SrNbWO6 (space group P212121, no. 19), neutral O monovacancy (V_O), O-rich | ML-DFT-r2SCAN | defect formation energy: 5.41 eV